Estimated by a model fitted to DFT

Calculations on a NdCd(111)/Ta$_{2}$N(11$\bar{2}$$\bar{1}$) junction with ML-r2SCAN+rVV10 yield a separation work of 2.8 J/m2. With ML-r2SCAN+rVV10, we obtain for a TiN(100)/OsSi(100) junction (remark: this method failed a lab check: work of separation) a separation work of 2.8 J/m2. With ML-r2SCAN+rVV10, we obtain for a NbAs(001)/Hf(10$\bar{1}$0) junction a separation work of 4.4 J/m2. Calculations on Pm-3m NbIr3(100) on Pmc21 AlInN2(100) [wurtzite (11-20)] with ML-r2SCAN+rVV10 (remark: this method failed a lab check: work of separation) yield a separation work of 4.3 J/m2. With ML-r2SCAN+rVV10, we obtain for Cu(111) on YTaO4(−111) (M′-fergusonite structure) (remark: this method failed a lab check: a work of adhesion's change between two substrates) an ideal work of separation (W$_{sep}$) of 0.7 J/m2. Calculations on a KI(100)/SrO(100) junction with ML-r2SCAN+rVV10 yield a separation work of 0.3 J/m2. With ML-r2SCAN+rVV10, we obtain for a TcP$_{3}$(100)/MgO(100) junction a separation work of 0.6 J/m2. Calculations on Fm-3m LaN(100) on F-43m AlSb(110) with ML-r2SCAN+rVV10 yield a separation work of 1 J/m2. Calculations on a SrMg$_{2}$Bi$_{2}$(0001)/BaZrO$_{3}$(110) junction with ML-r2SCAN+rVV10 yield a separation work of 1 J/m2. With ML-r2SCAN+rVV10, we obtain for a HfGe$_{2}$(010)/hexagonal C(0001) junction a separation work of 0.6 J/m2. Calculations on Fm-3m YB12(110) on Pm-3m Cu3Au(110) with ML-r2SCAN+rVV10 yield a separation work of 3.2 J/m2. With ML-r2SCAN+rVV10, we obtain for Cu(001) on Ca-ended CaSnO3(010) (orthorhombic perovskite structure) (remark: this method failed a lab check: a work of adhesion's change between two substrates) an ideal work of separation (W$_{sep}$) of 1.1 J/m2. Calculations on a Ni$_{3}$Ge(110)/ZnRh$_{2}$O$_{4}$(110) junction with ML-r2SCAN+rVV10 (remark: this method failed a lab check: work of separation) yield a separation work of 3.2 J/m2. With ML-r2SCAN+rVV10, we obtain for Fm-3m Al(100) on Cmce Bi2TeO6(110) (remark: this method failed a lab check: work of separation) a separation work of 4 J/m2. With ML-r2SCAN+rVV10, we obtain for P63/mmc MoTe2(0001) on F-43m LuNiSb(110) a separation work of 0.8 J/m2. Calculations on a trigonal Si$_{3}$N$_{4}$(10$\bar{1}$0)/Ga$_{2}$Se$_{3}$(010) junction with ML-r2SCAN+rVV10 yield a separation work of 1.6 J/m2.